Machine-learning estimates (not simulated directly)

Crystal & Theory & Interface energy [J/m²] \\
\hline
TaRu/N-terminated diamond(111) contact & ML-DFT (r2SCAN) & 4.3 \\
Ta5B6/H-terminated diamond(110) contact & ML-DFT (r2SCAN) & 2.1 \\
Lu on ZnTe(001) & ML-DFT (r2SCAN) & -1.5 \\
HfRh3/Ga2AsP(001) contact & ML-DFT (r2SCAN) & 0.1 \\